Calculated results with some random noise added

Task: estimate the approximate HSE06 result for La in place of one Hf atom next to substitutional Sr on the Hf sublattice in HfO2 [Pca21] (remark: the host may rearrange around La_Hf–Sr_Hf(0)).
Answer: thermodynamic charge transition level (0/-1) from the valence band 0.9 eV

Q: What does approximate HSE06 give for the Ca-on-Al substitution immediately neighbouring Ga substituting for Al in alpha-Al2O3?
A: The E(0/-1) − E_VBM is 0.72 eV.